Estimated by a model fitted to DFT

Within surrogate r²SCAN+rVV10, cubic ThP(100) deposited on cubic CdSe(110) (remark: this method failed a lab check: work of separation) is found to have an ideal work of separation (W_sep) of 1.03 J m-2.
tetragonal ZrH2(101) deposited on cubic Ca(111) was studied in surrogate r²SCAN+rVV10, where its ideal work of separation (W_sep) equals 1.35 J m-2.
Within surrogate r²SCAN+rVV10, cubic ScAl3(100) deposited on orthorhombic NiB(010) is found to have an ideal work of separation (W_sep) of 3.64 J m-2.
Within surrogate r²SCAN+rVV10, tetragonal W5Si3(100) deposited on tetragonal TaAs(103) is found to have an ideal work of separation (W_sep) of 2.31 J m-2.
orthorhombic Nb2B3(010) deposited on orthorhombic LaRh(010) was studied in surrogate r²SCAN+rVV10, where its ideal work of separation (W_sep) equals 2.5 J m-2.
Within surrogate r²SCAN+rVV10, F-43m AlAs(110) on C2/c Nb2O5(100) is found to have an ideal work of separation (W_sep) of 0.85 J m-2.
Fm-3m YB12(110) on P-6m2 TaN(10-10) was studied in surrogate r²SCAN+rVV10, where its ideal work of separation (W_sep) equals 2.83 J m-2.
P63mc CdS(10-10) on R-3m CsICl2(10-11) was studied in surrogate r²SCAN+rVV10, where its ideal work of separation (W_sep) equals 0.41 J m-2.
Within surrogate r²SCAN+rVV10, hexagonal NbSe2(0001) deposited on cubic CsF(100) (remark: this method failed a lab check: work of separation) is found to have an ideal work of separation (W_sep) of 0.3 J m-2.
Within surrogate r²SCAN+rVV10, Fd-3m Bi2Ru2O7(111) on Im-3m Ta(111) is found to have an ideal work of separation (W_sep) of 4.75 J m-2.
Within surrogate r²SCAN+rVV10, tetragonal Mo5Si3(101) deposited on hexagonal SrPd5(0001) is found to have an ideal work of separation (W_sep) of 4.05 J m-2.
P-4m2 Ga2AsP(100) [zincblende (110)] on Cmc21 Bi2SiO5(100) was studied in surrogate r²SCAN+rVV10, where its ideal work of separation (W_sep) equals 1.34 J m-2.